Estimated by a model fitted to DFT

We ran ML-predicted r2SCAN+rVV10 on tetragonal Zr5Te4 (110) on top of trigonal Ta2C (10-10) and found that its interface separation energy is 2.39 J/m2.

When R-3m Bi3Se4(0001) on Pnnm CuSe2(001) is calculated with ML-predicted r2SCAN+rVV10, the interface separation energy is 0.49 J/m2.

When 4H SiC (10-10) on top of tetragonal Ba2HfS4 (001) is calculated with ML-predicted r2SCAN+rVV10, the interface separation energy is 1.13 J/m2.

We ran ML-predicted r2SCAN+rVV10 on tetragonal NbP (001) on top of fcc Au (111) and found that its interface separation energy is 3.58 J/m2.

We ran ML-predicted r2SCAN+rVV10 on tetragonal Nb3B2 (111) on top of α-W (110) and found that its interface separation energy is 5.37 J/m2.

We ran ML-predicted r2SCAN+rVV10 on Pm-3m Po(100) on Pca21 HfO2(100) (remark: this method failed a lab check: work of separation) and found that its interface separation energy is 0.55 J/m2.

When Fm-3m Ni(100) on Cc Cu2SiS3(010) is calculated with ML-predicted r2SCAN+rVV10 (remark: this method failed a lab check: work of separation), the interface separation energy is 2.82 J/m2.

We ran ML-predicted r2SCAN+rVV10 on orthorhombic ZrTe5 (010) on top of rhombohedral PtTe (0001) and found that its interface separation energy is 0.3 J/m2.

When Fm-3m NbN(100) on P-3m1 Mg3Sb2(01-11) is calculated with ML-predicted r2SCAN+rVV10 (remark: this method failed a lab check: work of separation), the interface separation energy is 0.76 J/m2.

When pyrochlore Bi2Ir2O7 (100) on top of ZrSi2-type HfGe2 (010) is calculated with ML-predicted r2SCAN+rVV10, the interface separation energy is 2.77 J/m2.

We ran ML-predicted r2SCAN+rVV10 on Pm-3m Sc3InN(100) on P212121 Ag2SiO3(001) (remark: this method failed a lab check: work of separation) and found that its interface separation energy is 2.98 J/m2.

We ran ML-predicted r2SCAN+rVV10 on cubic AlAs (110) on top of orthorhombic Sb2Se3 (101) and found that its interface separation energy is 0.84 J/m2.

We ran ML-predicted r2SCAN+rVV10 on rhombohedral B6As (10-11) on top of cubic ZnSe (110) and found that its interface separation energy is 1.46 J/m2.

When cubic TmMg (100) on top of λ-LaBO3 (101) is calculated with ML-predicted r2SCAN+rVV10 (remark: this method failed a lab check: work of separation), the interface separation energy is 1.65 J/m2.

When Pbcn FeAl3Si2(001) on Fm-3m NbN(100) is calculated with ML-predicted r2SCAN+rVV10, the interface separation energy is 2.47 J/m2.

We ran ML-predicted r2SCAN+rVV10 on Pb (111)/C49-type TiSi2 (010) (remark: this method has passed no lab check, and failed one on pairs that react) and found that its work of interfacial separation per unit area is 1.34 J/m2.

We ran ML-predicted r2SCAN+rVV10 on monoclinic Nb2Se (001) on top of rhombohedral ZnSnF6 (01-12) (remark: this method failed a lab check: work of separation) and found that its interface separation energy is 0.7 J/m2.

When rhombohedral LaCuO2 (01-12) on top of cubic GaAs (110) is calculated with ML-predicted r2SCAN+rVV10, the interface separation energy is 0.66 J/m2.

When P63/mmc NiSb(10-10) on P-62m TaN(10-10) is calculated with ML-predicted r2SCAN+rVV10, the interface separation energy is 2.51 J/m2.

When cubic ScS (100) on top of orthorhombic Ir3Si4 (100) is calculated with ML-predicted r2SCAN+rVV10, the interface separation energy is 1.99 J/m2.

When Rh (001)/HfSi (111) is calculated with ML-predicted r2SCAN+rVV10 (remark: this method has passed no lab check, and failed one on pairs that react), the work of interfacial separation per unit area is 5.12 J/m2.

When C15 YRh2 (110) on top of tetragonal CaMoO4 (001) is calculated with ML-predicted r2SCAN+rVV10 (remark: this method failed a lab check: work of separation), the interface separation energy is 1.51 J/m2.

When P4/nmm ZrSiS(001) on I4/mmm Gd2BiO2(103) is calculated with ML-predicted r2SCAN+rVV10, the interface separation energy is 0.89 J/m2.

When tetragonal MnIr (112) on top of fcc Cu (110) is calculated with ML-predicted r2SCAN+rVV10, the interface separation energy is 3.53 J/m2.

When cubic LaSn3 (100) on top of orthorhombic PdGe (101) is calculated with ML-predicted r2SCAN+rVV10, the interface separation energy is 2.03 J/m2.

When cubic CaTe (100) on top of orthorhombic LiC (011) is calculated with ML-predicted r2SCAN+rVV10, the interface separation energy is 0.48 J/m2.

When Fm-3m Ir(100) on I4/mcm Ir3Si(110) is calculated with ML-predicted r2SCAN+rVV10, the interface separation energy is 6.53 J/m2.

When Cmcm HfSi2(010) on P42/nmc ZrO2(001) is calculated with ML-predicted r2SCAN+rVV10 (remark: this method failed a lab check: work of separation), the interface separation energy is 2.51 J/m2.

When orthorhombic ScSi (010) on top of hexagonal MgB2 (10-11) is calculated with ML-predicted r2SCAN+rVV10, the interface separation energy is 1.98 J/m2.

When fcc Ac (100) on top of tetragonal CoPt (001) is calculated with ML-predicted r2SCAN+rVV10, the interface separation energy is 3.15 J/m2.

When B20 PdGa (100) on top of PbFCl-type BaHCl (001) is calculated with ML-predicted r2SCAN+rVV10 (remark: this method failed a lab check: work of separation), the interface separation energy is 0.43 J/m2.

When tetragonal MoO2 (101) on top of tetragonal ZnF2 (101) is calculated with ML-predicted r2SCAN+rVV10 (remark: this method failed a lab check: work of separation), the interface separation energy is 2.46 J/m2.